Estimated by a model fitted to DFT

{"formula": "P-3m1 HfTe2(0001) on I4/mcm Hf2Si(001)", "xc": "ML-predicted r2SCAN+rVV10", "work per unit area to separate the interface into two free surfaces [J/m2]": 1.8}
{"formula": "NiAl(110) on Pb-ended PbTiO3(100) (tetragonal perovskite structure)", "xc": "ML-predicted r2SCAN+rVV10", "remark": "this method failed a lab check: a work of adhesion's change between two substrates", "reversible work per unit area to separate the interface into two free surfaces [J/m2]": 1.1}
{"formula": "FeNi3 (110)/Co2FeAl (111) interface", "xc": "ML-predicted r2SCAN+rVV10", "work per unit area to separate the interface into two free surfaces [J/m2]": 5.32}
{"formula": "Immm Li2PdO2(001) on Cc Cu2GeS3(010)", "xc": "ML-predicted r2SCAN+rVV10", "work per unit area to separate the interface into two free surfaces [J/m2]": 0.63}
{"formula": "LuIr2 (100)/CaO2 (001) interface", "xc": "ML-predicted r2SCAN+rVV10", "remark": "this method failed a lab check: work of separation", "work per unit area to separate the interface into two free surfaces [J/m2]": 4.21}
{"formula": "SrNbO3 (010)/TiGa3 (001) interface", "xc": "ML-predicted r2SCAN+rVV10", "work per unit area to separate the interface into two free surfaces [J/m2]": 2.33}
{"formula": "Ti2O (0001)/NbGe2 (0001) interface", "xc": "ML-predicted r2SCAN+rVV10", "work per unit area to separate the interface into two free surfaces [J/m2]": 4.75}
{"formula": "Ni (100)/ilmenite-type CaSnO3 (10-14) interface", "xc": "ML-predicted r2SCAN+rVV10", "remark": "this method failed a lab check: work of separation", "work per unit area to separate the interface into two free surfaces [J/m2]": 1.72}
{"formula": "Pm-3n W(100) on P4/nmm BiOCl(001)", "xc": "ML-predicted r2SCAN+rVV10", "remark": "this method failed a lab check: work of separation", "work per unit area to separate the interface into two free surfaces [J/m2]": 0.78}
{"formula": "In (110)/ZnTe (110) interface", "xc": "ML-predicted r2SCAN+rVV10", "remark": "this method failed a lab check: work of separation", "work per unit area to separate the interface into two free surfaces [J/m2]": 0.48}
{"formula": "Pnma CoB(001) on Pm-3m TbMg(100)", "xc": "ML-predicted r2SCAN+rVV10", "work per unit area to separate the interface into two free surfaces [J/m2]": 3.83}
{"formula": "W(110) on TiSi2(111) (C54 structure)", "xc": "ML-predicted r2SCAN+rVV10", "remark": "this method has passed no lab check, and failed one on pairs that react", "reversible work per unit area to separate the interface into two free surfaces [J/m2]": 4.09}
{"formula": "Pd2Ge (10-10)/CoPt (001) interface", "xc": "ML-predicted r2SCAN+rVV10", "work per unit area to separate the interface into two free surfaces [J/m2]": 3.76}
{"formula": "δ-NbN (100)/fcc Co (110) interface", "xc": "ML-predicted r2SCAN+rVV10", "work per unit area to separate the interface into two free surfaces [J/m2]": 2.53}
{"formula": "Ba3Nb2O8 (01-15)/Sr3Sn2O7 (100) interface", "xc": "ML-predicted r2SCAN+rVV10", "work per unit area to separate the interface into two free surfaces [J/m2]": 0.72}
{"formula": "P-3m1 Ag2BaS2(0001) on P-3m1 AgScSe2(10-10)", "xc": "ML-predicted r2SCAN+rVV10", "work per unit area to separate the interface into two free surfaces [J/m2]": 0.56}